Estimates, from a fitted model

Columns: ML-estimated phonon thermal conductivity [W m⁻¹ K⁻¹]; ML-estimated T_m [K]; ML-estimated shear modulus [gigapascals]
Tm2S5 | 3.5 1489 35.7
YAuO | 5.3 1979 45.0
Nd0.85Fe3.68Os0.32Sb12 | 1.2 1198 57
Cu0.01Bi1.92Tl0.08Se3 | 0.68 981 18.3
YIrAl | 5.0 1890 42.6
SrMg2Bi2 | 4.0 1251 24.6
Pb0.9Sn0.1S | 1.0 1202 28.1
CoSi0.84W0.16 | 6.7 1673 113
CdSnSb2 | 2.7 679 18.5
Ce3Ir2As6 | 3.3 1776 50
Tb2SeBr | 3.8 1754 25.3
Li3AuN2 | 7.1 1043 35.3
SnSeO | 5.3 1160 30.4
Mg0.99Ta0.01Se | 6.5 1888 41.4
Cu0.01Bi1.92Sc0.08O2Se | 1.2 1143 31.4
YbMg2Fe2 | 4.9 1031 29.4
Nb0.86Co0.5Ni0.5P | 8 1768 111
Nb0.86CoAs0.08Sb0.92 | 4.2 1637 75
Fe2.38Ni0.62P | 5.1 1311 67
ErBeSi | 12 1952 74
Cu2MgGeTe4 | 2.8 979 19.1
Fe0.15Co0.85Sb2 | 3.4 1134 64
ScOs2.5Si1.5 | 10 2277 126
BeGeP2 | 58 1633 67